Surrogate-model predictions

MnPt(001) on top of BiSe2(100) was studied in ML-r2SCAN+rVV10 (remark: this method failed a lab check: work of separation), where its work of separation equals 2.28 J m⁻².
In(001) on top of Cu2ZnGeTe4(001) was studied in ML-r2SCAN+rVV10 (remark: this method failed a lab check: work of separation), where its work of separation equals 0.92 J m⁻².
Within ML-r2SCAN+rVV10, BaI2(100) on top of TiS3(101) is found to have a work of separation of 0.27 J m⁻².
P63/mmc La(0001) on R-3c NaNO3(0001) was studied in ML-r2SCAN+rVV10 (remark: this method failed a lab check: work of separation), where its work of separation equals 3.52 J m⁻².
Mo2B(211) on top of AlInN2(100) [wurtzite (11-20)] was studied in ML-r2SCAN+rVV10 (remark: this method failed a lab check: work of separation), where its work of separation equals 2.81 J m⁻².
P63/mmc C(0001) on Pm-3m LaPd3(100) was studied in ML-r2SCAN+rVV10, where its work of separation equals 0.84 J m⁻².
Within ML-r2SCAN+rVV10, Mo(110) on top of Pb2OClF(111) (remark: this method failed a lab check: work of separation) is found to have a work of separation of 1.56 J m⁻².
Within ML-r2SCAN+rVV10, Rh2P(110) on top of TbZn(110) is found to have a work of separation of 3.27 J m⁻².
Within ML-r2SCAN+rVV10, In(101) on top of Mo2B(001) is found to have a work of separation of 2.93 J m⁻².
Within ML-r2SCAN+rVV10, MnAs(10-10) on top of NbGa3(001) is found to have a work of separation of 2.05 J m⁻².
F-43m ScNiBi(100) on P4/nmm BaZrN2(001) was studied in ML-r2SCAN+rVV10, where its work of separation equals 1.62 J m⁻².
VH2(111) on top of Os(0001) was studied in ML-r2SCAN+rVV10, where its work of separation equals 4.15 J m⁻².